1. Pd2HfGa in Fm-3m, Pd migration by the vacancy mechanism, path: the easiest: ML-r2SCAN on a learned potential's paths migration energy 0.60 eV
2. M′-SmTaO4, O vacancy hopping, ion charge: -2, path: the easiest: ML-r2SCAN on a learned potential's paths migration energy 0.95 eV
3. La3CuSiS7 in P63, interstitial Cu (Cu_i) diffusion, ion charge: 1, path: the easiest: ML-r2SCAN+rVV10 on a learned potential's paths migration energy 0.25 eV
4. Ca2InAlO5 in P63/mmc, Ca vacancy hopping, ion charge: 2, path: the easiest: ML-r2SCAN on a learned potential's paths migration energy 1.34 eV
5. Ga2S3 in Pnma, Ga migration by the vacancy mechanism, charge: 3, path: the easiest: ML-r2SCAN+rVV10 on a learned potential's paths migration energy 1.01 eV
6. VMnO3 in R-3, interstitial vanadium diffusion, ion charge: 2, path: the easiest: ML-r2SCAN on a learned potential's paths migration energy 1.35 eV
7. Mg2ZrTaRuO9 in P2, interstitial Mg (Mg_i) diffusion, ion charge: 2, path: the easiest: ML-r2SCAN on a learned potential's paths migration energy 1.07 eV
8. ordered In0.75Ga0.25As in P-43m, In vacancy hopping, ion charge: 3, path: the easiest: ML-r2SCAN+rVV10 on a learned potential's paths migration energy 1.61 eV
9. Zn3ScN3 in R3m, Sc migration by the vacancy mechanism, charge: 2, path: the easiest: ML-r2SCAN on a learned potential's paths migration energy 2.01 eV
10. TbPt2Be2 in P4/nmm, Pt migration by the interstitial mechanism, path: the easiest: ML-r2SCAN on a learned potential's paths migration energy 0.62 eV
11. Mo3Ge8 in C2/m, Ge vacancy hopping, path: the easiest: ML-r2SCAN on a learned potential's paths migration energy 0.51 eV
12. CaGa4O7 in C2/c, interstitial Ca (Ca_i) diffusion, ion charge: 2, path: the easiest: ML-HSE06 on a learned potential's paths migration energy 0.75 eV